However they are worded, all statements below give machine-learned estimates of the named method's results, not calculations or measurements. Some random noise has been added.

We report the surrogate r2SCAN work of adhesion (energy per area to part the interface into relaxed surfaces, leaving the impurity where the energy is lower) for the Mo(110)/anti-anatase-type Mo2N(001) interface with Cr at a dose of 1.2e15 cm^-2 (remark: not checked against measurements) as 4.6 J/m2.
Q: What is the surrogate r2SCAN+rVV10 relaxed separation energy per unit area for the CuAu(101)/Zr-ended aluminium diboride-type ZrB2(0001) interface after the addition of 11.5 atoms of N per square nanometre (remark: this method has passed no lab check, and failed one on pairs that react)? A: 1.6 J/m².
Entry for Al(001) on Al2O3(0001) (corundum structure) with 8.2 atoms of C per square nanometre between them (remark: this method failed a lab check: a work of adhesion's change between two substrates): surrogate r2SCAN+rVV10 work of separation (relaxed separated slabs minus the joined interface, per unit area, with the impurity on its preferred side) = 1.24 J/m².
System: the AgMg(110)/W2B(101) (CuAl2 structure) interface with B at 12.3 atoms per nm² (remark: not checked against measurements); functional: surrogate r2SCAN; relaxed work of separation (impurity left on the energetically preferred surface): about 1.9 J/m2.
The entry for Os(0001) on B-ended TiB2(0001) (aluminium diboride structure) with C impurities at 1.1e15 cm⁻² where the two meet (remark: not checked against measurements) records the surrogate r2SCAN film-substrate work of separation (including relaxation, with the impurity remaining on the surface where it is more stable) as 3.4 J/m².
Next is the Ni(001)-on-Y2SiO5(001) (X2 oxyorthosilicate structure) interface carrying B at a coverage of 0.25 ML (remark: not checked against measurements), where surrogate r2SCAN puts the relaxed film-substrate work of separation at 1.2 J/m².
Result for Au(111) in contact with rock salt-type NbC(110) across an interface containing an amount of H equivalent to 0.85 ML (remark: this method has passed no lab check, and failed one on pairs that react), surrogate r2SCAN+rVV10 level, relaxed film-substrate work of separation: 1.2 J/m2.
